Machine-learning estimates, not calculations

{"compound": "wurtzite GaN", "space_group": "P63mc", "system": "nearest-neighbour pair of a single Cu interstitial and the Si_Ga substitutional defect", "method": "ML-HSE06", "binding energy (Fermi level at the conduction band's bottom) [eV]": 0.83}
{"compound": "2H-AlN", "system": "Zn_Al-Li_i complex", "method": "surrogate HSE06", "binding energy of the pair in charge state 0 [eV]": 0.91}
{"compound": "In0.5Ga0.5As, with In and Ga in alternate (001) planes (the real alloy is mostly random)", "system": "complex of phosphorus at an arsenic site and a Sr_Ga substitution", "method": "ML-estimated HSE06", "binding energy with pair and constituents neutral [eV]": 0.29}
{"compound": "hafnon, HfSiO4", "system": "Cd at a Hf site paired with I replacing an O atom", "method": "surrogate HSE06", "charge-conserving binding energy for Cd_Hf(-2) + I_O(-1) → Cd_Hf–I_O(-3) [eV]": 0.1}
{"compound": "bixbyite In2O3", "system": "P_In-Ti_In pair", "method": "ML-predicted HSE06", "binding energy (attraction positive) for P_In(0) + Ti_In(+1) → P_In–Ti_In(+1) [eV]": 0.37}
{"compound": "InGaZnO4", "space_group": "P2/m", "system": "V_In vacancy beside Ag in place of one Zn atom, an ordered alloy", "method": "estimated HSE06", "charge-conserving binding energy for Ag_Zn(+1) + v_In(0) → Ag_Zn–v_In(+1) [eV]": 1}
{"compound": "2H-WS2", "space_group": "P63/mmc", "system": "Ca in place of one W atom next to Ta substituting for W", "method": "estimated HSE06", "binding energy evaluated at the valence band's top [eV]": 0.5}
{"compound": "zinc-blende InP", "system": "Mn interstitial beside substitutional Sc on the In sublattice", "method": "estimated HSE06", "binding energy associated with Sc_In(0) + Mn_i(+1) → Sc_In–Mn_i(+1) [eV]": 0.22}
{"compound": "beta-Si3N4", "space_group": "P63/m", "system": "substitutional P on the Si sublattice beside substitutional Ca on the Si sublattice", "method": "ML-estimated HSE06", "energy lowering upon pairing, Ca_Si(-2) + P_Si(-1) → Ca_Si–P_Si(-3) [eV]": -0.19}
{"compound": "4H-SiC", "system": "complex of a vanadium-on-Si substitution and a vanadium-on-Si substitution", "method": "surrogate HSE06 hybrid DFT", "binding energy (positive if they attract) (vanadium_Si(0) + vanadium_Si(+1) → vanadium_Si–vanadium_Si(+1)) [eV]": 0.33}
{"compound": "diamond cubic Si", "space_group": "Fd-3m", "system": "Be on Si's site next to Sn on Si's site", "method": "ML-HSE06", "pair binding energy at total charge 0 [eV]": 0.57}
{"compound": "monoclinic ZrO2", "system": "one Ta atom in place of a host Zr atom in the first coordination shell of In at a site normally held by Zr", "method": "surrogate HSE06", "neutral-state association energy [eV]": 4.26}